Estimated by a model fitted to DFT

ML-estimated HSE06 run on 4H-SiC, substitutional Sc on the C site and a single Si atom replacing C side by side finished: pair binding energy for a Fermi level at the conduction band's bottom = -0.03 eV